Properties predicted by machine learning for known or invented materials (not calculations).

Calculations on the LaScO3/Ba0.5Sr0.5TiO3 heterojunction on a (001) PbZr0.5Hf0.5O3 substrate with an ML model of a dielectric-dependent hybrid+SOC (remark: this method failed a lab check) yield a conduction-band offset (Ba0.5Sr0.5TiO3 minus LaScO3) of -2.60 eV. Calculations on Al0.4375Ga0.5625As/Ge on GaAs(001) with ML-HSE06+SOC (remark: this method failed a lab check) yield a conduction-band offset (Ge minus Al0.4375Ga0.5625As) of -0.30 eV. With ML-RPBE, we obtain for the (001) face of Ba3Sc2P4 (Pnnm) a DFT-RPBE adsorption energy E_ads of O of -0.56 eV. With an ML model of the study of a defect (r2SCAN+rVV10, against HSE06's band edges, with one trapped carrier's self-interaction removed), we obtain for O on P's site in InAl2P3 (Cmc21) (remark: further charges may be stable) a defect formation energy at mid-gap under the most favorable growth conditions of 2.40 eV. With ML-HSE06+SOC, we obtain for the In0.8125Ga0.1875As/AlSb heterojunction on a (001) InP substrate (remark: this method failed a lab check) a valence-band offset (In0.8125Ga0.1875As minus AlSb) of -0.37 eV. With ML-r2SCAN+rVV10, we obtain for Pd2Si(10−11) covered by Au(001) (remark: this method failed a lab check) an ideal work of separation of 2.43 J/m². Calculations on As47Te35Se18 glass with ML-r2SCAN+rVV10 (remark: a learned potential made the glass) yield an energy of formation from the elements of 0.08 eV/atom. With ML-DFT (r2SCAN), we obtain for Va(C)^{×} in Hf2SnC (P63/mmc) (C-rich limit) a formation enthalpy of 3.58 eV.